Estimated by a model fitted to DFT

At the ML-predicted HSE06 level, I substituting for Si immediately neighbouring the C_Si substitutional defect in diamond cubic Si shows a binding energy (attraction positive) for C_Si(0) + I_Si(+1) → C_Si–I_Si(+1) of 1 eV.
At the ML-predicted HSE06 level, vanadium in an interstitial position next to a substitutional Cl impurity at the O site in α-Al₂O₃ (R-3c, No. 167) (remark: shallow levels aren't counted) shows an ε(0/-) − Ev of 7.81 eV.
According to estimated r2SCAN, Cd migration by the interstitial mechanism in La2O3 (P-3m1) (hexagonal, charge +2) has a migration enthalpy of 0.68 eV.
According to ML-estimated HSE06, an extra Be atom between lattice sites paired with the Mg_In substitutional defect at nearest-neighbour distance in zinc-blende InP (F-43m) has a binding energy, neutral complex from neutral partners of 2.26 eV.
According to ML-estimated HSE06, Al on Sc's site next to a vacancy of Sc in cubic Sc2O3 (Ia-3) (remark: shallow levels aren't counted) has a charge transition level (+1/0) below the conduction band minimum of 4.66 eV.
At the estimated HSE06 level, Nb at a site normally held by Hf as a nearest neighbour of the Ta_Hf substitutional defect in m-HfO2 (remark: shallow levels aren't counted) shows a transition level above valence band (+1/0) of 4.25 eV.
According to ML-predicted HSE06, Si-site vanadium complexed with Si-site Be in 4H-SiC has a binding energy (positive if they attract) (Be_Si(-2) + vanadium_Si(-1) → Be_Si–vanadium_Si(-3)) of -0.84 eV.
At the estimated HSE06 level, the Al_Ti-Zn_Ti complex in tetragonal SrTiO3 (I4/mcm) (remark: shallow levels aren't counted) shows a thermodynamic 0/-1 level above the valence band of 0.6 eV.
At the ML-estimated HSE06 level, the nearest-neighbour configuration of Lu substituting for Ga and substitutional B on the Ga site in zinc-blende GaAs (F-43m) shows a pair binding energy (B_Ga(0) + Lu_Ga(0) → B_Ga–Lu_Ga(0)) of 0.15 eV.
According to ML-estimated r2SCAN, Ni interstitial in the +1 charge state in CaF2 (fluorite-type) has a migration enthalpy of 1.64 eV.
At the ML-predicted HSE06 level, Zn on Si's site next to interstitial Na in alpha-quartz SiO2 (P3221) shows a defect-pair binding energy for Zn_Si(-2) + Na_i(+1) → Zn_Si–Na_i(-1) of 2.64 eV.
According to surrogate HSE06, the Ga_Mo-Ni_i pair in 2H-MoS2 (P63/mmc) has a binding energy at E_F = the valence band's top of 0.78 eV.
At the ML-predicted r2SCAN level, migration of interstitial S in Y2O3 (Ia-3) (bixbyite, charge +2) shows a diffusion barrier of 1.65 eV.
According to ML-estimated HSE06, a nearest-neighbor pair of a Sr_Zn substitution and a Mo_Zn substitution in zinc-blende ZnTe (remark: shallow levels aren't counted) has a (+1/0) level measured from the valence band maximum of 0.67 eV.
According to surrogate HSE06, interstitially diffusing Ti carrying total charge +4 in zinc-blende CdTe has a migration barrier of 1.38 eV.
At the estimated HSE06 level, C on Si's site next to interstitial vanadium (V, which isn't a vacancy) in zinc-blende SiGe (F-43m) (an ordered alloy) (remark: shallow levels aren't counted) shows a transition level above valence band (+1/0) of 0.75 eV.